Machine-learning estimates, not calculations

Compound, Symmetry, Case, Method, Remark, Result
α-quartz SiO2, -, B-on-Si substitution and an interstitial Cu atom on neighbouring sites, estimated HSE06, shallow levels aren't counted, depth of the 0/-2 level below the CBM 0.92 eV
monoclinic HfO2, P21/c, complex of lanthanum replacing a hafnium atom and lithium in place of one hafnium atom, ML-HSE06, shallow levels aren't counted, distance of the -1/-2 level below the conduction band 4.27 eV